Estimates for ideal, clean interfaces

We ran surrogate r2SCAN+rVV10 on tetragonal MgGeP2(001)/hexagonal CuScO2(11-20) and found that its ideal work of separation is 1.47 J/m². When monoclinic CuAl(11-2)/cubic MgPd(110) is calculated with surrogate r2SCAN+rVV10, the ideal work of separation is 2.68 J/m². We ran surrogate r2SCAN+rVV10 on Im-3m W(110) on Pm-3m KTaO3(110) (remark: this method failed a lab check: work of separation) and found that its ideal work of separation is 1.79 J/m². When Pbcn V2C(111) on P4/nmm LiOH(001) is calculated with surrogate r2SCAN+rVV10 (remark: this method failed a lab check: work of separation), the ideal work of separation is 1.1 J/m².